Estimated by a model fitted to DFT

We ran ML-r2SCAN on carbon-vacancy-assisted migration of carbon-site niobium in SiC (F-43m) (3C, singly negative) and found that its migration barrier is 5.15 eV.
We ran ML-estimated r2SCAN on Fe migration by the interstitial mechanism in SnO (P4/nmm) (tetragonal, charge +3) and found that its migration barrier is 0.76 eV.
We ran ML-HSE06 on zirconium hopping between interstitial positions in GaN (P6₃mc) (wurtzite, net charge +4) and found that its migration barrier is 1.75 eV.
When manganese hopping between interstitial positions in ZnO (P6₃mc) (wurtzite, triply positive) is calculated with estimated r2SCAN, the migration barrier is 0.89 eV.
When palladium hopping between interstitial positions in Y₂O₃ (Ia-3) (bixbyite, singly positive) is calculated with ML-predicted r2SCAN, the migration barrier is 0.82 eV.
When Fe migration by the interstitial mechanism in GeO2 (P42/mnm) (rutile, charge +3) is calculated with ML-HSE06, the migration barrier is 0.74 eV.
When Sr migration by the vacancy mechanism in Ga2O3 (C2/m) (β-phase, on Ga's site, paired with a vacancy of Ga, charge -4) is calculated with estimated r2SCAN, the migration barrier is 2.37 eV.
When W migration by the interstitial mechanism in YOF (R-3m) (rhombohedral, charge +2) is calculated with ML-estimated HSE06, the migration barrier is 2.06 eV.
When hydrogen hopping between interstitial positions in SiO₂ (P3₂21) (α-quartz, singly positive) is calculated with ML-estimated HSE06, the migration barrier is 0.49 eV.
We ran ML-predicted HSE06 on cobalt hopping between interstitial positions in CdTe (F-43m) (zinc-blende, singly positive) and found that its migration barrier is 0.44 eV.
We ran ML-estimated HSE06 on Cr migration by the interstitial mechanism in TiO2 (P42/mnm) (rutile, charge +6) and found that its migration barrier is 0.93 eV.
We ran ML-HSE06 on molybdenum hopping between interstitial positions in Al₂O₃ (R-3c) (corundum, net charge +4) and found that its migration barrier is 4.01 eV.